Predictions of a model fitted to DFT for real and hypothetical materials (not first-principles results).

Q: What does ML-r2SCAN give for LuAu₃S₆ (C2/m, No. 12)?
A: The electronic permittivity by r2SCAN is 9.3.

Task: estimate the ML-r2SCAN result for CaSe₃ (P4̄2₁m, No. 113).
Answer: electronic permittivity 8.5

Task: estimate the ML-r2SCAN result for YScN2(N2) (Cm).
Answer: electronic permittivity 9.1

Task: estimate the ML-r2SCAN result for RbCa₂Y₃In₂Te₈ (C2/m, No. 12).
Answer: electronic permittivity by r2SCAN 7.76

Q: What does ML-r²SCAN and r²SCAN+rVV10 give for CaLi₂SnS₄ (I4̄2m, No. 121)?
A: The electronic permittivity is 4.44.

Q: What does ML-HSE06 give for Ba₂Sc₃Bi₃Se₁₂ (P1̄, No. 2)?
A: The electronic permittivity is 9.0.

Task: estimate the ML-HSE06 result for Gd₃CrO₆ (P1̄, No. 2).
Answer: electronic permittivity 4.17

Q: What does ML-HSE06, on the structure from r²SCAN+U give for Cr2GeO4 (P21)?
A: The electronic permittivity is 4.69.

Task: estimate the ML-r²SCAN and HSE06 result for Bi₂Mn₂O₄S (Pnma, No. 62).
Answer: electronic permittivity 6.12

Q: What does ML-HSE06 give for C₁₇H₁₈O₄ (Cc, No. 9)?
A: The electronic permittivity is 2.70.

Task: estimate the ML-r2SCAN result for NaMg5CdInO8 (P-1).
Answer: electronic permittivity by r2SCAN 3.48

Task: estimate the ML-r²SCAN and r²SCAN+rVV10 result for Ra₂LaInTe₅ (Cmc2₁, No. 36).
Answer: electronic permittivity 7.36

Q: What does ML-HSE06 give for CaGdZn₃B₃O₁₀ (Cm, No. 8)?
A: The electronic permittivity is 3.11.

Q: What does ML-r2SCAN give for Zr₃Ti₅Bi₄O₂₂ (P2₁, No. 4)?
A: The electronic permittivity is 5.74.

Q: What does ML-r²SCAN+rVV10 and HSE06 give for NaMn(SCN)3·3H2O (P-3)?
A: The electronic permittivity is 2.87.

Q: What does ML-HSE06 give for AgAsF₄ (P2₁3, No. 198)?
A: The electronic permittivity is 2.42.